Approximate values: calculated results with some random noise added.

For Sb incorporated on Ge or Si sites at the boundary between the Si0.75Ge0.25 layer and the underlying Si(001) (1.69×10¹⁴ per cm²) (remark: the alloy is an ordered stand-in), approximate r²SCAN gives the ΔE_seg (Si0.75Ge0.25 bulk → interface) as about -0.04 eV.
The approximate HSE06 interface segregation energy E_seg with respect to bulk Ge for C replacing Ge or Si at the interface between Ge and the Si(001) substrate (1.69×10¹⁴ per cm²) is -0.3 eV.
What does approximate r²SCAN give for the ΔE_seg (GaN bulk → interface) of Te incorporated on the N sublattice at the AlN-on-GaN(0001) interface (2.85×10¹⁴ per cm²)? 0.01 eV.
Density functional theory with approximate r²SCAN puts the ΔE_seg (GaN bulk → interface) for Si substituting for Al or Ga at the Al0.25Ga0.75N/GaN(0001) interface (2.85×10¹⁴ per cm²) at 0.07 eV.
We consider B substituting for Al or Ga at the Al0.25Ga0.75As/GaAs(001) interface (1.56×10¹⁴ per cm²), for which the approximate HSE06 ΔE_seg (Al0.25Ga0.75As bulk → interface) is about 0.02 eV.
When Zn_Al, Zn_Ga or Zn_In at the In0.5Al0.5As/In0.5Ga0.5As(001) interface (0.72×10¹⁴ per cm²) is treated with approximate r²SCAN, the ΔE_seg (In0.5Ga0.5As bulk → interface) is about 0.0 eV.
